Approximate values from a learned model for possibly hypothetical materials (not simulated directly):

Calculations on V_{S} in CsYS4 (space group No. 125) (Δμ at the growth limit of lowest defect ΔHf) with ML-r2SCAN+rVV10 with HSE06 band edges (remark: further charges may be stable) yield a formation energy with Fermi level at valence band top (charge -1) of 2.8 eV.
With ML-r2SCAN with HSE06 band edges, we obtain for Mg_{Al} in Al3O4Br (space group No. 63) (Δμ at the growth limit of lowest defect ΔHf) (remark: further charges may be stable) a formation energy with Fermi level at valence band top (charge -1) of 3.4 eV.
Calculations on Ta_{Zr} in zirconium(IV) oxide (space group No. 14) (Δμ at the growth limit of lowest defect ΔHf) with ML-r2SCAN with HSE06 band edges (remark: further charges may be stable) yield a formation energy with Fermi level at valence band top (charge -1) of 5.8 eV.
With ML-r2SCAN+rVV10 with HSE06 band edges, we obtain for S_{B} in B2TeS2 (space group No. 9) (Δμ at the growth limit of lowest defect ΔHf) (remark: further charges may be stable) a formation energy with Fermi level at valence band top (charge -1) of 4.7 eV.